None of the values below was calculated or measured; each is a machine-learned estimate of what the named method would yield. Some random noise has been added.

Method: ML-predicted r²SCAN; property: interfacial dopant segregation energy; structure: the Cr interstitial at the SiGe(100) face beneath a layer of IrSi (remark: an idealized interface); value: -1.5 eV.
For a substitutional Sn atom at the junction of Ag and Ge(111) (remark: an idealized interface), the interfacial dopant segregation energy expected from ML-predicted r²SCAN is -0.1 eV.
The table lists the ML-predicted r²SCAN dopant segregation energy for interstitial Hf where Er3Si5 meets Si(110) (remark: an idealized interface) as about -2.4 eV.
As for an extra Ti atom between lattice sites at the C49-TiSi2/Ge(110) interface (remark: an idealized interface), the segregation energy (dopant energy at the best interface site minus that inside the semiconductor) with ML-predicted r²SCAN comes out at -2.70 eV.
When an interstitial Cl atom at the buried interface of YPb2 (relaxed from COD 1523371)-covered Si(111) (remark: an idealized interface) is treated with ML-predicted r²SCAN, the segregation energy (negative when the best interface site is more stable than a site inside the semiconductor) is -5.7 eV.
